Machine-learning estimates for materials that may not exist.

Li3AsO4 in Pmn21, Li vacancy | ML-HSE (remark: further charges may be stable) | transition level ε(0/1−) measured from the VBM: 1.13 eV